Estimates, from a fitted model

Columns: ML-estimated melting point [K]; ML-estimated average atomic volume [Å³/atom]; ML-estimated Debye temperature [K]; ML-estimated heat of formation [eV atom⁻¹]; ML-estimated highest phonon frequency [cm⁻¹]
Cu2Sn(AsSe3)2: 757 23.9 200 -0.26 270
ScAl13: 1016 17.38 473 -0.16 340
thallium phosphide (space group Pm-3m, no. 221): 796 24.9 188 0.02 220
Cu2Sn(AsS3)2: 789 21.2 252 -0.32 390
Sc3IrO6: 2274 11.34 501 -3.11 720
yttrium monohydride: 1458 16.77 385 -0.62 910
BiSb: 687 33.1 154 -0.03 120
SbGeO3: 1050 15.78 301 -1.62 810
Zn2Co3P2: 1241 12.65 397 -0.43 410
Ca3MgF8: 1419 12.87 479 -4.15 460
Cu5Te3: 1118 19.52 215 -0.15 200
HoS0.891Se0.099O0.006: 2445 20.6 265 -2.25 310
BiS: 959 26.7 165 -0.30 250
TaBa: 1418 35.7 128 0.23 160
TlCl3: 437 28.7 123 -0.82 330
Lu3SeF13: 956 13.98 271 -3.49 650
AsSBr3: 335 30.8 128 -0.32 410
ZrIn: 1848 21.9 309 -0.44 190
CaBe2F6: 1043 12.36 463 -3.80 810
MnFe: 1645 11.99 448 -0.03 260
CsH3I4: 346 35.2 97.9 -0.56 1500
rhodium tribromide: 730 25.5 164 -0.59 250
Na2Zr(AsS3)2 (space group P-3, no. 147): 914 23.0 244 -0.96 400
Na3AuBr6 (space group P2_1/c, no. 14): 577 29.3 139 -1.14 250
iron sesquisulfide (space group I-43d, no. 220): 1189 16.15 359 -0.54 400
Gd3TaO7: 2427 13.66 413 -3.66 840
NiClF: 1163 15.64 304 -1.60 480
Al2SnO5 (space group Cmcm, no. 63): 2099 10.81 642 -2.86 890
TeSe2: 628 28.2 160 -0.03 210
TiGe1.81Al0.19 (space group Fddd): 1468 16.00 453 -0.51 350
Sr3I2Br4: 954 34.6 160 -2.32 150
Ba4Sn3: 1291 40.7 160 -0.75 150